A fitted model's guesses for known or invented materials (not simulated directly):

ML-r²SCAN with HSE06 band edges run on CaGeSiO5 (C2/c), Al on Ge's site (remark: further charges may be stable) finished: (-/0) CTL above the VBM = 1.58 eV
ML-r²SCAN+rVV10 with HSE06 band edges run on SrIn2P2 (P6_3/mmc), substitutional C on the P site (CP) (remark: further charges may be stable) finished: (-/0) CTL above the VBM = 0.00 eV
ML-HSE06 run on BaSrCuH4F (Ama2), Sr antisite on the F site (SrF) (remark: further charges may be stable) finished: (-/0) CTL above the VBM = 2.18 eV
ML-r²SCAN with HSE06 band edges run on Ca2Si5N8 (Aem2), substitutional C on the N site (CN) (remark: further charges may be stable) finished: (-/0) CTL above the VBM = 1.69 eV
ML-r²SCAN with HSE06 band edges run on beta-Mg2V2O7, substitutional Si on the vanadium site (Si_V) (remark: further charges may be stable) finished: (-/0) CTL above the VBM = 1.64 eV
ML-r²SCAN with HSE06 band edges run on Ca6SnO8 (Fm-3m), N on O's site (remark: further charges may be stable) finished: (-/0) CTL above the VBM = 2.55 eV
ML-r²SCAN with HSE06 band edges run on Mg2InPSe6 (P1), Se on In's site (remark: further charges may be stable) finished: (-/0) CTL above the VBM = 1.16 eV
ML-r²SCAN+rVV10 with HSE06 band edges run on ZnGeSbAs (Cc), substitutional O on the Ge site (OGe) (remark: further charges may be stable) finished: (-/0) CTL above the VBM = 0.37 eV
ML-r²SCAN+rVV10 with HSE06 band edges run on Al6AsP5 (P31m), missing Al atom (VAl) (remark: further charges may be stable) finished: (-/0) CTL above the VBM = 0.95 eV
ML-HSE06 run on Ag2SiSeS2 (Imm2), Ag antisite on the Si site (AgSi) (remark: further charges may be stable) finished: (-/0) CTL above the VBM = 0.48 eV
ML-r²SCAN with HSE06 band edges run on luzonite-type Ga3InN4, missing Ga atom (VGa) (remark: further charges may be stable) finished: (-/0) CTL above the VBM = 1.43 eV
ML-HSE06 run on SiSe2 (Ibam), substitutional Br on the Se site (BrSe) (remark: further charges may be stable) finished: (-/0) CTL above the VBM = 2.04 eV
ML-r²SCAN with HSE06 band edges run on Mg2Ge2Sb3P (C2), Mg vacancy (remark: further charges may be stable) finished: (-/0) CTL above the VBM = 0.18 eV
ML-r²SCAN with HSE06 band edges run on CdGeP2 (I-42d), P antisite on the Cd site (PCd) (remark: further charges may be stable) finished: (-/0) CTL above the VBM = 1.11 eV
ML-HSE06 run on LiZn2AlTe4 (I-42m), substitutional Si on the Te site (SiTe) (remark: further charges may be stable) finished: (-/0) CTL above the VBM = 0.97 eV
ML-r²SCAN+rVV10 with HSE06 band edges run on Ag2Al2Te3S (C2), substitutional N on the S site (NS) (remark: further charges may be stable) finished: (-/0) CTL above the VBM = 0.11 eV